Estimated by a model fitted to DFT

| Formula | Symmetry | System | Theory | Result |
|---|---|---|---|---|
| bixbyite In2O3 | Ia-3 | B_In-F_O complex | estimated HSE06 | fixed-charge binding energy (q = +1) 0.62 eV |
| quartz (SiO2) | P3221 | V_Si-Na_i pair | ML-predicted HSE06 | binding energy associated with v_Si(-2) + Na_i(+1) → v_Si–Na_i(-1) 3.93 eV |
| diamond | - | 1NN complex of the Be_C substitutional defect with Au occupying one C site | ML-predicted HSE06 | energy gain upon Au_C(-1) + Be_C(-2) → Au_C–Be_C(-3) 0.35 eV |
| zinc-blende ZnTe | - | nearest-neighbor pair of a Mn_i interstitial and a Se_Te substitution | ML-HSE06 | charge-conserving binding energy for Se_Te(0) + Mn_i(0) → Se_Te–Mn_i(0) 0.23 eV |
| 4H-SiC | P63mc | Ni on Si's site next to Sc on Si's site | ML-HSE06 | pair binding energy for a Fermi level at the conduction band's bottom -0.82 eV |
| rhombohedral LaAlO3 | R-3c | substitutional Mo on the Al site in the first coordination shell of substitutional N on the O site | ML-estimated HSE06 | pair binding energy at total charge -2 0.04 eV |
| c-Si | - | Al_Si-Mg_Si complex | ML-predicted HSE06 | neutral complex dissociation energy 1.33 eV |
| β-Ga2O3 | - | I_O-Sb_Ga pair | surrogate HSE06 | binding energy of the neutral pair 0.13 eV |
| α-Al2O3 | - | single N interstitial paired with the F_O substitutional defect at nearest-neighbour distance | surrogate HSE06 | binding energy (positive if they attract) (F_O(+1) + N_i(+2) → F_O–N_i(+3)) -0.57 eV |
| diamond-cubic Ge | Fd-3m | complex of interstitial O and interstitial O | ML-HSE06 | neutral complex dissociation energy 0.6 eV |
| wurtzite GaN | - | nearest-neighbor pair of a Be atom at an interstitial site and O in place of one N atom | estimated HSE06 | binding energy with the Fermi level at mid-gap -1.23 eV |
| bulk 2H-WS2 | - | K_W-Mg_W pair | ML-HSE06 | binding energy with the Fermi level at the conduction band's bottom -0.93 eV |
| c-BN | - | Na_B-S_N pair | ML-predicted HSE06 | stabilization energy of the pair in Na_B(-2) + S_N(+1) → Na_B–S_N(-1) 1.8 eV |
| rutile SnO2 | - | antimony at a tin site paired with interstitial nitrogen | estimated HSE06 | pair binding energy at total charge +4 -0.87 eV |
| baddeleyite (ZrO2) | - | nearest-neighbour pair of Be occupying one Zr site and O on the Zr sublattice | ML-estimated HSE06 | association energy for Be_Zr(-2) + O_Zr(-1) → Be_Zr–O_Zr(-3) 0.5 eV |
| polar orthorhombic HfO2 | - | first-neighbour pair formed by C on the Hf sublattice and interstitial F | ML-estimated HSE06 | complex binding energy for total charge 0 1.22 eV |
| zinc-blende AlAs | F-43m | extra, interstitial Fe atom next to an extra, interstitial O atom | estimated HSE06 | binding energy (positive if they attract) (Fe_i(0) + O_i(0) → Fe_i–O_i(0)) 0.35 eV |
| Hf0.5Zr0.5O2 in hafnia's polar orthorhombic form, with Hf and Zr in alternate (001) planes | - | complex of Ga substituting for Zr and Na at a Zr site | ML-estimated HSE06 | binding energy (positive if they attract) (Ga_Zr(-1) + Na_Zr(-1) → Ga_Zr–Na_Zr(-2)) 0.64 eV |
| CuAu-I ordered InGaAs2 | P-4m2 | first-neighbour pair formed by C occupying one As site and the Ba_In substitutional defect, an ordered alloy | estimated HSE06 | fixed-charge binding energy for Ba_In(0) + C_As(-1) → Ba_In–C_As(-1) 0.49 eV |
| wurtzite ZnO | - | Si_Zn-Sr_Zn complex | ML-estimated HSE06 | binding energy in the neutral charge state 0.16 eV |
| ZB InP | - | C-on-P substitution as a nearest neighbour of the Fe_In substitutional defect | ML-estimated HSE06 | pair binding energy for a Fermi level at the valence band's top 0.22 eV |
| InGaZnO4 | P2/m | nearest-neighbor pair of a Be_i interstitial and W substituting for Ga, an ordered alloy | ML-predicted HSE06 | complex binding energy, W_Ga(+1) + Be_i(+2) → W_Ga–Be_i(+3) -0.58 eV |
| bulk 2H-MoS2 | - | nearest-neighbour pair of an extra Co atom between lattice sites and one F atom in an interstitial position | ML-estimated HSE06 | binding energy at E_F = the conduction band's bottom 0.32 eV |
| orthorhombic Si2N2O | - | As on N's site next to Mg on Si's site | surrogate HSE06 | binding energy for all-neutral constituents 2.65 eV |